Neural-network predictions for real and hypothetical materials (not calculations)

ML-r²SCAN+rVV10 with HSE06 band edges gives a film of orthorhombic RuAs<sub>2</sub>(001) on hexagonal YSF(0001) a band offset VBM(RuAs<sub>2</sub>) − VBM(YSF) of 1.76 eV.
ML-r²SCAN+rVV10 with HSE06 band edges gives a film of cubic CdSe(110) on orthorhombic YAlO<sub>3</sub>(100) a band offset VBM(CdSe) − VBM(YAlO<sub>3</sub>) of 2.34 eV.
ML-r²SCAN+rVV10 with HSE06 band edges predicts that P-3m1 MgO2H2(0001) on P-4m2 AlInAs2(001) [zincblende (100)] has a band offset VBM(MgO<sub>2</sub>H<sub>2</sub>) − VBM(AlInAs<sub>2</sub>) of -3.27 eV.
ML-r²SCAN+rVV10 with HSE06 band edges predicts that a film of β-TeO<sub>3</sub>(11-20) on cubic SrF<sub>2</sub>(110) has a band offset VBM(TeO<sub>3</sub>) − VBM(SrF<sub>2</sub>) of -0.69 eV.
ML-r²SCAN+rVV10 with HSE06 band edges predicts that a film of rhombohedral CaMgC<sub>2</sub>O<sub>6</sub>(10-14) on monoclinic As<sub>2</sub>Te<sub>3</sub>(001) has a band offset VBM(CaMgC<sub>2</sub>O<sub>6</sub>) − VBM(As<sub>2</sub>Te<sub>3</sub>) of -3.19 eV.
ML-r²SCAN+rVV10 with HSE06 band edges predicts that a film of lorándite TlAsS<sub>2</sub>(001) on cubic pyrochlore Ca<sub>2</sub>Ta<sub>2</sub>O<sub>7</sub>(100) has a band offset VBM(TlAsS<sub>2</sub>) − VBM(Ca<sub>2</sub>Ta<sub>2</sub>O<sub>7</sub>) of 0.70 eV.
ML-r²SCAN+rVV10 with HSE06 band edges gives P-4m2 HgCdTe2(100) [zincblende (110)] on P-3m1 SnS2(0001) a band offset VBM(HgCdTe<sub>2</sub>) − VBM(SnS<sub>2</sub>) of 1.95 eV.
ML-r²SCAN+rVV10 with HSE06 band edges gives a film of hexagonal MnTe(11-20) on tetragonal NiF<sub>2</sub>(100), lattice match 3 a band offset VBM(MnTe) − VBM(NiF<sub>2</sub>) of 3.67 eV.
ML-r²SCAN+rVV10 with HSE06 band edges gives a film of cubic BAs(110) on hexagonal MoTe<sub>2</sub>(0001) a band offset VBM(BAs) − VBM(MoTe<sub>2</sub>) of -0.09 eV.
ML-r²SCAN+rVV10 with HSE06 band edges gives a film of orthorhombic SrHfO<sub>3</sub>(010) on hexagonal ZnO(11-20) a band offset VBM(SrHfO<sub>3</sub>) − VBM(ZnO) of -0.63 eV.
ML-r²SCAN+rVV10 with HSE06 band edges predicts that a film of cubic MgRh<sub>2</sub>O<sub>4</sub>(100) on orthorhombic FeSe<sub>2</sub>(101) has a band offset VBM(MgRh<sub>2</sub>O<sub>4</sub>) − VBM(FeSe<sub>2</sub>) of -0.56 eV.
ML-r²SCAN+rVV10 with HSE06 band edges gives a film of cuprite Cu<sub>2</sub>O(111) on orthorhombic Sr<sub>2</sub>Ge(100) a band offset VBM(Cu<sub>2</sub>O) − VBM(Sr<sub>2</sub>Ge) of -1.08 eV.
ML-r²SCAN+rVV10 with HSE06 band edges predicts that a film of cubic SrS(100) on rhombohedral Ba<sub>3</sub>As<sub>2</sub>O<sub>8</sub>(0001) has a band offset VBM(SrS) − VBM(Ba<sub>3</sub>As<sub>2</sub>O<sub>8</sub>) of 2.38 eV.
ML-r²SCAN+rVV10 with HSE06 band edges predicts that a film of hexagonal In<sub>2</sub>Se<sub>3</sub>(10-10) on trigonal Te(10-10) has a band offset VBM(In<sub>2</sub>Se<sub>3</sub>) − VBM(Te) of -1.03 eV.
ML-r²SCAN+rVV10 with HSE06 band edges gives a film of cubic SrCl<sub>2</sub>(111) on ferroelectric orthorhombic HfO<sub>2</sub>(110) a band offset VBM(SrCl<sub>2</sub>) − VBM(HfO<sub>2</sub>) of -0.23 eV.
ML-r²SCAN+rVV10 with HSE06 band edges gives P63mc CdS(10-10) on Fd-3m Si(100) a band offset VBM(CdS) − VBM(Si) of -1.35 eV.
ML-r²SCAN+rVV10 with HSE06 band edges predicts that a film of rhombohedral Ba<sub>3</sub>Nb<sub>2</sub>O<sub>8</sub>(0001) on hexagonal BeO(11-20) has a band offset VBM(Ba<sub>3</sub>Nb<sub>2</sub>O<sub>8</sub>) − VBM(BeO) of 0.38 eV.
ML-r²SCAN+rVV10 with HSE06 band edges predicts that a film of orthorhombic AlInN<sub>2</sub>(010) [wurtzite (10-10)] on rhombohedral MgTiO<sub>3</sub>(10-14) has a band offset VBM(AlInN<sub>2</sub>) − VBM(MgTiO<sub>3</sub>) of 2.25 eV.
ML-r²SCAN+rVV10 with HSE06 band edges gives a film of monoclinic Ta<sub>2</sub>O<sub>5</sub>(100) on hexagonal BaAgSb(0001), lattice match 2 a band offset VBM(Ta<sub>2</sub>O<sub>5</sub>) − VBM(BaAgSb) of -4.87 eV.
ML-r²SCAN+rVV10 with HSE06 band edges predicts that a film of hexagonal LaSeF(10-10) on L-Mg<sub>2</sub>NF(001) has a band offset VBM(LaSeF) − VBM(Mg<sub>2</sub>NF) of -0.23 eV.
ML-r²SCAN+rVV10 with HSE06 band edges predicts that a film of orthorhombic RuSb<sub>2</sub>(010) on hexagonal MoSe<sub>2</sub>(0001) has a band offset VBM(RuSb<sub>2</sub>) − VBM(MoSe<sub>2</sub>) of 0.04 eV.
ML-r²SCAN+rVV10 with HSE06 band edges gives I-42m Zr3GeO8(001) on P63/mmc InGaO3(11-20) a band offset VBM(Zr<sub>3</sub>GeO<sub>8</sub>) − VBM(InGaO<sub>3</sub>) of -0.38 eV.
ML-r²SCAN+rVV10 with HSE06 band edges predicts that a film of cubic OsSi(110) on cuprite Cu<sub>2</sub>O(110), lattice match 2 has a band offset VBM(OsSi) − VBM(Cu<sub>2</sub>O) of 0.99 eV.
ML-r²SCAN+rVV10 with HSE06 band edges gives a film of emplectite BiCuS<sub>2</sub>(001) on orthorhombic Rb<sub>2</sub>S<sub>3</sub>(010) a band offset VBM(BiCuS<sub>2</sub>) − VBM(Rb<sub>2</sub>S<sub>3</sub>) of -0.34 eV.